Estimated by a model fitted to DFT

At the estimated HSE level, the (Ca_{Si} + Mg_{Si}) complex in α-quartz silica (space group P3221) shows an Eb for neutral defects (energy released on pairing) of 3.9 eV. At the surrogate r²SCAN level, Ta_{i} migration in aluminum oxide (Al2O3) (space group C2/m) (θ-phase, charge state +2) shows a migration barrier of 1.6 eV. According to surrogate HSE, the (Ag_{Hf} + Zr_{Hf}) complex in m-hafnia (remark: shallow levels aren't counted) has a (−2/−3) level's depth below the conduction band minimum of 3.67 eV. At the ML-HSE level, the (Ga_{Si} + Mn_{i}) complex in 4H-silicon carbide (space group P63mc) shows an Eb for (Ga_{Si}–Mn_{i})•• formed from Ga_{Si}× + Mn_{i}•• (energy released on pairing) of 1.66 eV. According to ML-predicted r²SCAN, arsenic-vacancy-assisted migration of arsenic-site fluorine in GaInAs2 (space group P-4m2) (ordered zinc-blende, charge state -1) has a migration barrier of 2.21 eV. At the estimated r²SCAN level, B migration by the vacancy mechanism in Sc2O3 (space group Ia-3) (bixbyite, on Sc's site, paired with a vacancy of Sc, charge -3) shows a migration barrier of 2.26 eV. At the ML-HSE level, Sn on Al's site next to interstitial Li in wurtzite AlN (space group P63mc) (remark: shallow levels aren't counted) shows a (+2/0) level relative to the valence band maximum of 3.71 eV. At the ML-estimated r²SCAN level, La_{i} migration in boron nitride (BN) (space group F-43m) (zinc-blende, charge state +3) shows a migration barrier of 3.05 eV.